ML-r2SCAN meta-GGA gives ZrVB4 (P6/mmm) an inverse volume compressibility of 253 GPa. ML-r2SCAN meta-GGA gives monoclinic Cu3TaTe2S2 (Cm) an inverse volume compressibility of 39 GPa. ML-r2SCAN+rVV10 predicts that rhombohedral In2Ge2S3 (R3m) has an inverse volume compressibility of 37 GPa. ML-r2SCAN meta-GGA gives tetragonal Al14RuPt15Au7 (P4/mbm) an inverse volume compressibility of 186 GPa. ML-r2SCAN meta-GGA predicts that cubic RuNPtGa (F-43m) has an inverse volume compressibility of 249 GPa. ML-r2SCAN meta-GGA gives CsSO2F (P21/m) an inverse volume compressibility of 16 GPa. ML-r2SCAN meta-GGA predicts that triclinic CaCs4F6 (P1) has an inverse volume compressibility of 28 GPa. ML-r2SCAN meta-GGA gives tetragonal Sr2Ni3PtBa4 (P-4m2) an inverse volume compressibility of 21 GPa. ML-r2SCAN+rVV10 predicts that orthorhombic Sr4Ag4Si2Se9 (Pbam) has an inverse volume compressibility of 48 GPa. ML-r2SCAN meta-GGA predicts that monoclinic FeZn2AsO6 (C2/c) has an inverse volume compressibility of 171 GPa. ML-r2SCAN meta-GGA predicts that triclinic La4Co7Si6 (P1) has an inverse volume compressibility of 99 GPa. ML-r2SCAN meta-GGA gives orthorhombic Nb6RhNi5 (Immm) an inverse volume compressibility of 214 GPa.